Compound  Functional  Remark  Static k value
MgHfLaSiON glass (22.1 at.% Mg, 14.6 at.% Hf, 3.3 at.% La, 1.7 at.% Si, 55.3 at.% O and 2.9 at.% N)  ML-r2SCAN  a learned potential made the glass  15.4
Pt-H-Si-C glass (26 at.% H, 25 at.% Si and 20 at.% C, balance Pt, 2.019 g/cc)  ML-r2SCAN  a learned potential made the glass  11.8